* amorphous SiO2/HfO2 with an oxide layer of 75% Te and 25% Sc: ML-r2SCAN meta-GGA (remark: a learned potential made the glass; this method failed a lab check; the HfO2 is largely crystalline) Vth change -0.703 V
* TiNb/amorphous HfSiO₄: ML-r2SCAN meta-GGA (remark: a learned potential made the glass) unrelaxed Wad 2.79 J m⁻²
* ScAlBe₄ [Cc]: ML-r2SCAN meta-GGA resistivity ρ at 300 K 15.0 μΩ·cm
* I-4 InPS4(100) on P63/mmc InSe(0001): ML-r2SCAN+rVV10 with HSE06 band edges valence band discontinuity ΔEv (positive if higher in InPS₄) -1.65 eV
* Ag3Sb on Si(001), with segregated Hf: ML-r2SCAN with HSE06 band edges (remark: this method failed a lab check) φBn 0.39 eV
* trigonal La₂O₃(0001)/tetragonal Sr₄As₂O(001) stack: ML-r2SCAN+rVV10 with HSE06 band edges valence band discontinuity ΔEv (positive if higher in La₂O₃) -2.75 eV
* Li₂Be₂AlPH₆ [P1̄]: ML-r2SCAN meta-GGA (remark: without LO-TO splitting) highest Γ-point phonon frequency 1969 cm^-1
* PbHfO₃–Bi₀.₅La₀.₅InO₃ heterointerface, pseudomorphic on SrHfO₃(001): an ML model of a dielectric-dependent hybrid + spin-orbit coupling (remark: this method failed a lab check) valence band discontinuity ΔEv (positive if higher in PbHfO₃) 0.15 eV
* MgZr(BO₃)₂ [R3̄]: ML-r2SCAN meta-GGA ε(0) 11.9
* CoSi₂(111)–single-layer WS₂ interface: ML-r2SCAN+rVV10 work per unit area to rigidly separate the interface 0.36 J m⁻²
* Mg₂Si₂As₃P [C2], Nb atom occupying a Si lattice site (Nb_Si): ML-r2SCAN with HSE06 band edges (remark: further charges may be stable) (+/0) defect level above the top of the valence band 0.79 eV
* HfZrRh [I4mm]: ML-r2SCAN meta-GGA predicted Eg 0.00 eV
* Au (gold) [Fm3̄m], dilute Ru impurity: ML-r2SCAN meta-GGA ΔH_sol (elemental solute reference) 1.41 eV
* Ag₂CdGeTe₂Se₂ [C2], H at an interstitial site (Hᵢ), growth conditions most conducive to defect formation: ML-r2SCAN+rVV10 with HSE06 band edges (remark: further charges may be stable) energy of defect formation with the Fermi level at the gap centre 1.35 eV
* LaPtMo2 [P4/mmm], (210) surface: ML-r2SCAN+rVV10 γ_surf 1.55 J m⁻²
* amorphous Si72B19Ni9 oxynitride with 8% N: ML-r2SCAN with HSE06's shift (remark: a learned potential made the glass; this method failed a lab check) predicted optical band gap (Tauc) 5.60 eV
* C₂H₅O₂N (glycine) [P2₁]: ML-r2SCAN+rVV10 compression modulus 20.7 GPa
* Ir3Ta on amorphous SiO2: ML-r2SCAN meta-GGA (remark: a learned potential made the glass; this method failed a lab check) effective work function of the metal on the dielectric 4.56 eV
* Lu₄ZnCoF₂₄ [P1̄]: ML-r2SCAN and r2SCAN+rVV10 ε(0) 7.5
* MgTi₇(CO₃)₁₆ [P1̄]: ML-HSEsol predicted Eg 3.13 eV
* Cd₀.₅Hg₀.₅Se–Mg₀.₁₈₇₅Zn₀.₈₁₂₅Te heterointerface, pseudomorphic on In₀.₃₁₂₅Ga₀.₆₈₇₅As(110): ML-HSE06 + spin-orbit coupling (remark: this method failed a lab check) conduction band discontinuity ΔEc (positive if higher in Zn₀.₈₁₂₅Mg₀.₁₈₇₅Te) 1.57 eV
* Sr2Bi2MgTi3O12 [R3], (01-12) surface: ML-r2SCAN meta-GGA γ_surf 1.04 J m⁻²
* SrCaLaAu₃ [P4/mmm]: ML-DFT (PBEsol) resistivity ρ at 300 K 26.9 μΩ·cm
* Co₂Pt₉Cu [P4/mmm]: ML-r2SCAN meta-GGA predicted Eg 0.00 eV